Surrogate-model predictions

SiC (P63mc), Bi(C) diffusing via V(C) [-1], 4H | ML-predicted r2SCAN | migration barrier: 4.74 eV